Estimated by a model fitted to DFT

[ML-r2SCAN+rVV10] P63/mmc titanium (0001)/Fd-3m MgCu2 (100) interface: work of separation (WoS) = 3.41 J m⁻²
[ML-r2SCAN+rVV10] P6/mmm TiB2(10-12) on C2/m Ga2O3(100) (remark: this method failed a lab check: work of separation): work of separation (WoS) = 1.79 J m⁻²
[ML-r2SCAN+rVV10] Fm-3m K2O(111) on R3m KBrO3(11-20): work of separation (WoS) = 0.45 J m⁻²
[ML-r2SCAN+rVV10] Fd-3m carbon (100)/Pbca hafnium oxide (010) interface: work of separation (WoS) = 3.32 J m⁻²
[ML-r2SCAN+rVV10] Fm-3m lanthanum monoselenide (100)/Pnma yttrium fluoride (010) interface (remark: this method failed a lab check: work of separation): work of separation (WoS) = 0.67 J m⁻²
[ML-r2SCAN+rVV10] P-3m1 platinum ditelluride (0001)/Pm-3m YPt3 (100) interface: work of separation (WoS) = 1.99 J m⁻²
[ML-r2SCAN+rVV10] Im-3m V(110) on C2/c SrGeO3(10-1) (remark: this method failed a lab check: work of separation): work of separation (WoS) = 2.41 J m⁻²
[ML-r2SCAN+rVV10] Fm-3m Pt(100) on P63mc CuI(10-10) (remark: this method failed a lab check: work of separation): work of separation (WoS) = 1.75 J m⁻²
[ML-r2SCAN+rVV10] P42/mnm molybdenum dioxide (100)/Pnma nickel monosilicide (011) interface: work of separation (WoS) = 1.71 J m⁻²
[ML-r2SCAN+rVV10] P4/mbm yttrium tetraboride (001)/P42/mnm molybdenum dioxide (001) interface: work of separation (WoS) = 3.48 J m⁻²
[ML-r2SCAN+rVV10] R-3c IrF3(10-11) on Fm-3m YN(100): work of separation (WoS) = 2.39 J m⁻²
[ML-r2SCAN+rVV10] Pm-3m Cu3Au (100)/I4/mmm titanium trialuminide (101) interface: work of separation (WoS) = 3.47 J m⁻²
[ML-r2SCAN+rVV10] F-43m YPtSb(110) on P63/mmc MoTe2(0001): work of separation (WoS) = 0.62 J m⁻²
[ML-r2SCAN+rVV10] Fm-3m gadolinium antimonide (100)/Fm-3m neodymium monoselenide (100) interface: work of separation (WoS) = 1.61 J m⁻²
[ML-r2SCAN+rVV10] Fm-3m sodium chloride (100)/Cmcm silver copper sulfide (010) interface: work of separation (WoS) = 0.25 J m⁻²
[ML-r2SCAN+rVV10] P63/mmc chromium aluminum carbide (0001)/I-42m Zr3GeO8 (101) interface (remark: this method failed a lab check: work of separation): work of separation (WoS) = 2.55 J m⁻²
[ML-r2SCAN+rVV10] Pm-3n Nb3Au (100)/R-3m sodium azide (01-12) interface (remark: this method failed a lab check: work of separation): work of separation (WoS) = 1.16 J m⁻²
[ML-r2SCAN+rVV10] Fm-3m TiN(100) on I41/amd Mg2NF(001) (remark: this method failed a lab check: work of separation): work of separation (WoS) = 2.26 J m⁻²
[ML-r2SCAN+rVV10] Pm-3m Ti3AlC (111)/Pm-3m TmMg (110) interface: work of separation (WoS) = 3.17 J m⁻²
[ML-r2SCAN+rVV10] Fd-3m LaRu2 (100)/P6/mmm niobium diboride (0001) interface: work of separation (WoS) = 4.41 J m⁻²
[ML-r2SCAN+rVV10] Pnnm calcium bromide (010)/P42/m palladium sulfide (100) interface: work of separation (WoS) = 0.48 J m⁻²
[ML-r2SCAN+rVV10] I4/mcm SrS2(100) on P-3m1 La2O2Se(01-11): work of separation (WoS) = 0.76 J m⁻²
[ML-r2SCAN+rVV10] Fm-3m aluminum (100)/I-42m Cu2CdGeTe4 (001) interface (remark: this method failed a lab check: work of separation): work of separation (WoS) = 0.99 J m⁻²
[ML-r2SCAN+rVV10] Pnma Co2Si(001) on P42/mnm MoO2(001): work of separation (WoS) = 2.39 J m⁻²
[ML-r2SCAN+rVV10] Fm-3m silver (111)/Pm-3m PdCu3 (100) interface: work of separation (WoS) = 2.86 J m⁻²
[ML-r2SCAN+rVV10] P63/mmc Ta4AlC3 (0001)/I4/mmm SrGa4 (103) interface: work of separation (WoS) = 3.13 J m⁻²
[ML-r2SCAN+rVV10] Fm-3m cobalt disilicide (110)/P-1 In4Sn3O12 (001) interface (remark: this method failed a lab check: work of separation): work of separation (WoS) = 2.07 J m⁻²
[ML-r2SCAN+rVV10] Cmcm Hf3AlN (001)/P4mm lead titanate (100) interface (remark: this method failed a lab check: work of separation): work of separation (WoS) = 2.83 J m⁻²
[ML-r2SCAN+rVV10] P-6m2 tungsten mononitride (0001)/R-3m Ti5Al2C3 (0001) interface: work of separation (WoS) = 6.11 J m⁻²
[ML-r2SCAN+rVV10] P-3m1 silicon ditelluride (0001)/Pna21 zinc silicon nitride (100) interface (remark: this method failed a lab check: work of separation): work of separation (WoS) = 0.58 J m⁻²
[ML-r2SCAN+rVV10] Im-3m tungsten (111)/Pnma antimony selenide (100) interface (remark: this method failed a lab check: work of separation): work of separation (WoS) = 2.57 J m⁻²
[ML-r2SCAN+rVV10] Fm-3m CdF2(111) on Pm-3m KMgF3(100): work of separation (WoS) = 0.63 J m⁻²